Q: What does ML-r²SCAN give for Sb2SiSe5 (P-1)?
A: The ε_inf is 8.7.

Task: estimate the ML-r²SCAN result for Ti2In5 on Si(111), with segregated Mg.
Answer: interface energy per unit area 0.77 J/m^2

Q: What does ML-r2SCAN with HSE06 band edges give for a lithium antisite on the scandium site (Li(Sc)) in ScLiSi2O6 clinopyroxene (C2/c) (in the growth that favours it most) (remark: further charges may be stable)?
A: The formation energy for EF in the middle of the band gap is 0.48 eV.

Q: What does ML-r²SCAN give for the ErSi/AlP (110) interface?
A: The interface energy per unit area is -0.05 J/m^2.

Q: What does ML-r2SCAN+rVV10 with HSE06 band edges give for an orthorhombic Ni2Si (101)/orthorhombic Al4CO4 (110) Schottky contact (remark: this method failed a lab check)?
A: The n-type barrier height is 2.61 eV.

Task: estimate the ML-r²SCAN result for MgSrLiNaF6 (P21).
Answer: valence-band hole effective mass 12.0 m0

Task: estimate the ML-r2SCAN+rVV10 result for Rh(111) on TiSi-ended Ti5Si3(0001) (Mn5Si3 structure) (remark: this method failed a lab check).
Answer: W_sep 5.13 J/m^2

Task: estimate the ML-r²SCAN result for ScSbO3 (Pnma).
Answer: bulk modulus B 138 GPa

Q: What does ML-r2SCAN with HSE06 band edges give for Ti2Cu3 on ZnO(10-10) (remark: this method failed a lab check)?
A: The n-type barrier height is -0.25 eV.

Task: estimate the ML-r2SCAN+U result for V2NiO7 (C2).
Answer: effective mass of electrons 2.49 m0

Q: What does ML-r²SCAN give for the Be/GaP (100) interface?
A: The interface energy per unit area is 1.58 J/m^2.

Task: estimate the ML-r2SCAN+rVV10 result for Al2Be2Te5 (0001) (P-3m1) (from the bulk band edges).
Answer: VBM depth below vacuum 4.51 eV

Q: What does ML-r²SCAN give for Zn2BaN2 (I41/amd)?
A: The effective mass of electrons is 0.39 m0.

Task: estimate the ML-r²SCAN result for the (0001) surface of Ta3IrC2Bi (R3m).
Answer: E_surf 0.15 J/m^2

Q: What does ML-r²SCAN give for the (112) surface of Ti8Ni3 (C2/m)?
A: The E_surf is 2.12 J/m^2.

Q: What does ML-r²SCAN give for ScCo3Zn9 (C2/m)?
A: The bulk modulus B is 114 GPa.